Surrogate-model predictions

{"compound": "film of vanadium (110) on Si-ended lanthanum oxyorthosilicate (010)", "method": "estimated r²SCAN+rVV10", "remark": "this method failed a lab check: a work of adhesion's change between two substrates", "interfacial work of separation [J/m^2]": 1.62}